Estimates, from a fitted model

For each compound: ML-estimated E_g [eV]; ML-estimated bulk modulus [GPa]; ML-estimated melting temperature [K]; ML-estimated dielectric constant
NaInW2O6: 1.13, 156, 1566, 16
SnB1.9C0.1O3F2: 4.87, 53, 925, 11
Bi1.9Sb0.1S1.85Se1.15: 0.79, 38.5, 982, 90
Gd0.9Ce0.1N: 1.23, 159, 2422, 46
Sn2Tl3CuTe12: 0.39, 26.9, 741, 34
In1.99Sn0.01O3: 3.32, 183, 2112, 11
Co3Cl5: 3.55, 23.7, 824, 5.3
CsLiS: 3.73, 23.0, 1083, 9
bromine monochloride (BrCl): 2.50, 7.5, 219, 4.0
Ce0.6Nd0.4O1.85: 3.24, 167, 2612, 24
SrEu0.2Mn4.8S6O24 (space group P-3): 5.18, 55, 1100, 7.7
La2Zn3Fe4O10: 1.68, 135, 1691, 22
BaCaZnSb2: 0.56, 39.4, 1357, 19
RbCu5S3: 1.53, 51, 1128, 12
Cd2WS5: 2.21, 30.9, 1116, 14
Ge2.7Si0.3N4: 3.46, 194, 1708, 10